formula & symmetry & case & theory & result \\
\hline
InScS$_3$ & Cmc2$_1$ & - & ML-r2SCANh & electronic permittivity 5.88 \\
YNaRb$_2$Cl$_6$ & P2$_1$/c & - & ML-r2SCAN+rVV10 & hole mass 9.8 m_e \\
GaMnGd$_3$S$_7$ & P6$_3$ & T = 300 K & ML-DFT (r2SCAN) & isotopically pure lattice thermal conductivity 1.73 W/(m K) \\
H$_5$O$_7$AcP$_2$ & P6$_3$mc & - & ML-r2SCAN+rVV10 & mean electron mass 0.83 electron masses \\